compound; symmetry; theory; result
orthorhombic Ge5Pd2Rh; #47; ML-r2SCAN; atomization energy per atom 4.34 eV atom⁻¹
tetragonal Rh2PdZn3; #123; ML-r2SCAN; ε_2 at 1.5 eV excluding the intraband (Drude) term 16.3
Os3PtAl4; Pmmm; ML-r2SCAN; resistivity scaling figure of merit ρλ for the best axis 9.5 ×10⁻¹⁶ Ω m²
tetragonal Hf2Co3SiNi12; #82; ML-r2SCAN; ⟨ε_2^inter⟩ (800–2500 nm) 58.7
trigonal LaCrWO6; #163; ML-r²SCAN+U; m_h* (ab plane) 5.1 m_e
K2Pb2Si2O7; P-3m1; ML-r2SCAN; atomization energy per atom 5.12 eV atom⁻¹
tetragonal TiW2MnFe5Bi3; #119; ML-r2SCAN; D_calc 11.3 g/cm³
rhombohedral Mg4Zr6Ti2In3; #167; ML-r2SCAN; atomization energy per atom 3.98 eV atom⁻¹